Predictions of a model fitted to DFT for real and hypothetical materials.

* film of RbTbSe2 (0001) on Bi2Te3 (0001): ML-r²SCAN+rVV10 (remark: this method failed a lab check) work of separation W_sep 0.24 J/m2